HfSr4O4N in I4/mmm / ML-r2SCAN+rVV10 / estimated band gap 0.0 eV
amorphous Sc-Sr-O-N (cation ratio Sc:Sr = 60:40, N/(N+O) = 0.08) / an ML model of a learned potential / density 4.0 g/cm³
Ba2B4Se13 in P21/c, point defect Fe(i), at the chemical potential limit most favorable to the defect / ML-r2SCAN+rVV10 with HSE06 band edges (remark: further charges may be stable) / formation energy with Fermi level in mid gap 2.0 eV
Mo2AgNaAs4 in P6 / ML-r²SCAN / phonon-limited resistivity at 300 K 99 μΩ cm
CuZn (110)/β-NaFeO2-structured LiGaO2 (010) interface / ML-r2SCAN+rVV10 (remark: this method failed a lab check) / work of separation 1.1 J/m²
crystalline Hf3NbC4 on amorphous ZrO2 / ML-r²SCAN (remark: a learned potential made the glass) / unrelaxed work of separation 2.1 J/m²
CaSnF6 in R-3 / ML-PBEsol+U / static permittivity 5.1
Pt in Fm-3m, dilute Pd solute / ML-r²SCAN / heat of solution from its element -0.2 eV
Pt4Y3Si6 in P21/m / ML-r²SCAN / estimated band gap 0.0 eV
amorphous hafnium zirconium aluminum oxide (Zr/(Hf+Zr+Al) = 0.12, Al/(Hf+Zr+Al) = 0.08) / ML-r2SCAN with HSE06's shift (remark: a learned potential made the glass; this method failed a lab check) / estimated Tauc gap 5.4 eV
C26H36Sb2O6P2 in P-1 / ML-r2SCAN+rVV10 / hole mass 9 m_e
fcc Au (111)/monoclinic BaBiO3 (010) interface / ML-r2SCAN+rVV10 with HSE06 band edges (remark: this method failed a lab check) / electron barrier 0.1 eV
Sb (0001)/olivine-structured BeAl2O4 (100) interface / ML-r2SCAN+rVV10 with HSE06 band edges / electron barrier 5.4 eV
Si (110) with a Lu5Si3 overlayer / ML-r²SCAN / interface energy 0.8 J/m²
Bi4TaAl3(10-10) slab in P3m1 / ML-r²SCAN / surface energy 0.4 J/m2
ordered Cu3As1.5P1.5Pt5(0001) slab in R3m / ML-r²SCAN / surface energy 0.9 J/m2
ordered LuTe0.5S0.5 in P-6m2, point defect V(Lu)^0, Lu-rich / ML-r2SCAN+rVV10 / defect formation energy 1.2 eV
amorphous ZrLaZnOx (Zr:La:Zn = 61:23:16) / ML-r²SCAN (remark: a learned potential made the glass) / static dielectric constant 23
C18H4Cl4Rh4S4 in P-1 / ML-r2SCAN+rVV10 / mean electron mass 2.7 m_e
W2VTe2Se4 in Pc / ML-HSE06 / estimated band gap 0.2 eV
TiGe4Te5 in C2/m / ML-HSE06 / electronic permittivity 32
ordered ZnSn0.5Si0.5P2 in I-4, point defect C(P) / ML-HSE06 (remark: further charges may be stable) / transition level above valence band (0/-1) 0.0 eV
junction between GaAs1−xSbx (x = 0.1875) and AlAs1−xSbx (x = 0.5625), strained to InP (001) / ML-HSE06 + SOC (remark: this method failed a lab check) / electron barrier from the first layer into the second 0.6 eV
amorphous Ge43Sb25Ti32 / ML-r2SCAN+rVV10 (remark: a learned potential made the glass) / density 5.8 g/cm³